Properties predicted by machine learning for known or invented materials (not calculations).

crystal & space group & case & functional & remark & result \\
\hline
Na2N2F & R-3m & - & ML-r²SCAN & - & formation enthalpy -1.24 eV per atom \\
film of PrMg(110) on hexagonal BN(0001) & - & - & ML-r2SCAN+rVV10 with HSE06 band edges & this method failed a lab check; 4f levels left out & barrier height Φ_Bn 1.45 eV \\
MnPt3(021) slab & Pmmn & - & ML-r²SCAN & - & WF 5.09 eV \\
Ta3Mn8Fe4B6N3 & Fdd2 & - & ML-PBEsol & - & bulk modulus 294 GPa \\
Cu(001) on top of ZnTiO3(10−14) (ilmenite type) & - & - & ML-r2SCAN+rVV10 with HSE06 band edges & - & barrier height Φ_Bn 1.30 eV \\
P-4m2 HgCdTe2(100) [zincblende (110)] on P-3m1 Pr2O3(0001) & - & - & ML-r2SCAN+rVV10 with HSE06 band edges & 4f levels left out & VBM of HgCdTe2 relative to Pr2O3 1.91 eV \\
junction between β-Al1.25In0.25Ga0.5O3 and β-(Al0.375Ga0.625)2O3 grown on β-Al0.25Ga1.75O3(010) & - & - & an ML model of a dielectric-dependent hybrid+SOC & this method failed a lab check & VBM of β-Al1.25In0.25Ga0.5O3 relative to β-Al0.75Ga1.25O3 -0.17 eV \\
Mg4Sc4In3Ge2Pt8 & P1 & (-111) surface & ML-RPBE & - & RPBE adsorption energy of OH -1.32 eV \\
Bi3IrNb12O36 & P1 & - & ML-HSE06 & - & predicted band gap E_g 2.46 eV \\
NbTcTi6PO16(PO4)3 & P1 & - & ML-r2SCAN+rVV10 & - & bulk modulus 113 GPa \\
SrScO & P2/c & - & ML-r²SCAN & - & bulk modulus 32.4 GPa \\
Nd2O2Se(01-11)/hexagonal BN(0001) interface & - & - & ML-r2SCAN+rVV10 & this method failed a lab check & ideal work of separation 0.38 J m⁻² \\